{"compound": "(100)-oriented OSb2Zr2 surface", "space_group": "P4/mbm, no. 127", "method": "ML-RPBE", "RPBE adsorption energy of OH [eV]": -1.22}
{"compound": "(113)-oriented ordered AgIn0.5Al0.5 surface", "space_group": "P4/mmm, no. 123", "method": "ML-RPBE", "DFT-RPBE adsorption energy E_ads of O [eV]": -0.64}
{"compound": "(111)-oriented Al2CTi6 surface", "space_group": "Fm-3m, no. 225", "method": "an ML model of the study of adsorption in HSE06 (starting from r²SCAN's structures)", "HSE06 ΔE_ads(H) [eV]": -1.44}
{"compound": "(103)-oriented Ni2Si2Zr surface", "space_group": "I4/mmm, no. 139", "method": "ML-RPBE", "DFT-RPBE adsorption energy E_ads of H [eV]": -0.12}
{"compound": "(111)-oriented AsCoSb surface", "space_group": "P2_1/c, no. 14", "method": "ML-r²SCAN", "H2O adsorption energy using the regularized-restored SCAN (r²SCAN) functional [eV]": -0.61}
{"compound": "CuVS2", "space_group": "P21/m", "system": "(100) surface", "method": "ML-RPBE", "RPBE adsorption energy of OOH [eV]": 3.94}
{"compound": "(10-17)-oriented O8Pa3Tl surface", "space_group": "R-3m, no. 166", "method": "an ML model of the study of adsorption in HSE06 (starting from r²SCAN's structures)", "HSE06 ΔE_ads(H) [eV]": -0.10}
{"compound": "(110)-oriented Ga3Ir4Re surface", "space_group": "Im-3m, no. 229", "method": "ML-RPBE", "RPBE adsorption energy of OH [eV]": -0.11}
{"compound": "(0001)-oriented Pd5Zr surface", "space_group": "P-62m, no. 189", "method": "ML-RPBE", "DFT-RPBE adsorption energy E_ads of H [eV]": -0.47}
{"compound": "(110)-oriented CoY surface", "space_group": "Pm-3m, no. 221", "method": "an ML model of the study of adsorption in HSE06+D4 (starting from r²SCAN's structures)", "E_ads of COOH (HSE06+D4) [eV]": -2.83}
{"compound": "(0001)-oriented Ca4NiTe8 surface", "space_group": "P3m1, no. 156", "method": "an ML model of the study of adsorption in HSE06 (starting from r²SCAN's structures)", "HSE06 ΔE_ads(N) [eV]": 1.54}
{"compound": "(11-1)-oriented CuIn4La6PdSr6 surface", "space_group": "Cm, no. 8", "method": "ML-RPBE", "DFT-RPBE adsorption energy E_ads of H [eV]": -0.73}
{"compound": "(001)-oriented CuHfTi surface", "space_group": "P4/nmm, no. 129", "method": "ML-r²SCAN", "meta-GGA (r2SCAN) adsorption energy for *H [eV]": -0.94}
{"compound": "(110)-oriented GaMn surface", "space_group": "P4/mmm, no. 123", "method": "ML-RPBE", "RPBE adsorption energy of CO [eV]": -0.94}
{"compound": "Sc3Ni9SbAs5", "space_group": "Fmmm", "system": "(001) surface", "method": "ML-RPBE", "DFT-RPBE adsorption energy E_ads of H [eV]": -0.30}
{"compound": "Pd2HgPb", "space_group": "Fm-3m", "system": "(110) surface", "method": "an ML model of the study of adsorption in HSE06 (starting from r²SCAN's structures)", "HSE06 ΔE_ads(F) [eV]": 0.46}